A fitted model's guesses for known or invented materials (not simulated directly)

Task: estimate the ML-r2SCAN+rVV10 result for amorphous Sr41Zr30La29 oxide (remark: a learned potential made the glass).
Answer: elastic modulus (E) 76 GPa

Q: What does ML-r2SCAN+rVV10 give for amorphous Ti49La31Sc20 oxide (remark: a learned potential made the glass)?
A: The elastic modulus (E) is 107 GPa.

Q: What does ML-r2SCAN+rVV10 give for melt-quenched amorphous Sn0.72Zn0.18Ba0.1O1.72 (remark: a learned potential made the glass)?
A: The elastic modulus (E) is 108 GPa.

Q: What does ML-DFT (r2SCAN) give for a-B13Fe65Ti22 (remark: a learned potential made the glass; the modulus is about 15% above a fully relaxed glass's)?
A: The elastic modulus (E) is 142 GPa.

Q: What does ML-r2SCAN+rVV10 give for melt-quenched amorphous Si0.49Ga0.27Zr0.16B0.08O1.825 (remark: a learned potential made the glass)?
A: The elastic modulus (E) is 69 GPa.

Task: estimate the ML-r2SCAN+rVV10 result for amorphous Si82Y18 oxynitride with 20% N (remark: a learned potential made the glass).
Answer: elastic modulus (E) 99 GPa

Q: What does ML-r2SCAN+rVV10 give for amorphous Ge27Sb18As11Se44 (remark: a learned potential made the glass)?
A: The elastic modulus (E) is 25.9 GPa.

Task: estimate the ML-r2SCAN+rVV10 result for melt-quenched amorphous Al0.65Hf0.35OxNy (N/(N+O) = 0.48) (remark: a learned potential made the glass).
Answer: elastic modulus (E) 175 GPa

Q: What does ML-r2SCAN+rVV10 give for amorphous S62Zn38 oxynitride with 65% N (remark: a learned potential made the glass)?
A: The elastic modulus (E) is 73 GPa.

Q: What does ML-r2SCAN+rVV10 give for amorphous Ta38Zr38Al13Lu11 oxide (remark: a learned potential made the glass)?
A: The elastic modulus (E) is 116 GPa.

Task: estimate the ML-r2SCAN+rVV10 result for melt-quenched amorphous B15C38S47 (mass density 2.965 g cm⁻³) (remark: a learned potential made the glass).
Answer: elastic modulus (E) 199 GPa

Task: estimate the ML-r2SCAN+rVV10 result for melt-quenched amorphous N0.55Si0.45 (mass density 2.994 g cm⁻³) (remark: a learned potential made the glass).
Answer: elastic modulus (E) 264 GPa

Q: What does ML-r2SCAN+rVV10 give for melt-quenched amorphous Hf0.46Zr0.4Sc0.14OxNy (N/(N+O) = 0.28) (remark: a learned potential made the glass)?
A: The elastic modulus (E) is 152 GPa.

Q: What does ML-r2SCAN+rVV10 give for amorphous Te44Ge35Si21 oxide (remark: a learned potential made the glass)?
A: The elastic modulus (E) is 51.8 GPa.

Q: What does ML-r2SCAN+rVV10 give for melt-quenched amorphous B–N–H (20 at.% B, 22 at.% N and 58 at.% H, mass density 2.564 g cm⁻³) (remark: a learned potential made the glass)?
A: The elastic modulus (E) is 347 GPa.

Task: estimate the ML-r2SCAN+rVV10 result for amorphous Ca79La15Al6 oxide (remark: a learned potential made the glass).
Answer: elastic modulus (E) 72 GPa

Task: estimate the ML-r2SCAN+rVV10 result for melt-quenched amorphous Ti0.27La0.26W0.25Zr0.22O2.12 (remark: a learned potential made the glass).
Answer: elastic modulus (E) 83 GPa

Task: estimate the ML-r2SCAN+rVV10 result for melt-quenched amorphous Si0.61Al0.29B0.1OxNy (N/(N+O) = 0.45) (remark: a learned potential made the glass).
Answer: elastic modulus (E) 154 GPa

Q: What does ML-r2SCAN+rVV10 give for melt-quenched amorphous Al0.61Ge0.34B0.05O1.67 (remark: a learned potential made the glass)?
A: The elastic modulus (E) is 120 GPa.

Q: What does ML-r2SCAN+rVV10 give for amorphous In61Zn22Ga11Nb6 oxide (remark: a learned potential made the glass)?
A: The elastic modulus (E) is 105 GPa.

Q: What does ML-r2SCAN+rVV10 give for melt-quenched amorphous Ga52Ge21Te27 (remark: a learned potential made the glass)?
A: The elastic modulus (E) is 58 GPa.

Q: What does ML-r2SCAN+rVV10 give for melt-quenched amorphous W0.43Zn0.33Al0.24OxNy (N/(N+O) = 0.3) (remark: a learned potential made the glass)?
A: The elastic modulus (E) is 90 GPa.

Task: estimate the ML-r2SCAN+rVV10 result for non-crystalline 36.4Ta2O5·57.1HfO2·6.4Al2O3 (remark: a learned potential made the glass).
Answer: elastic modulus (E) 114 GPa

Task: estimate the ML-r2SCAN+rVV10 result for amorphous Al93Ba7 oxynitride with 50% N (remark: a learned potential made the glass).
Answer: elastic modulus (E) 172 GPa